Rough figures, taken from calculations and perturbed at random

When the -1 state of Sb_C + V_C complex in diamond is calculated with approximate r2SCAN (remark: r2SCAN's barrier changed by -0.91 eV from the smaller supercell to the larger, so it may not be converged in the cell's size), the diffusion barrier (in all three dimensions) is 10.1 eV.
We ran approximate HSE06 on a nearest-neighbor pair of Mg at a Sc site and F on the O site in bixbyite Sc2O3 and found that its stabilization energy of the pair in F_O(+1) + Mg_Sc(-1) → F_O–Mg_Sc(0) is 0.76 eV.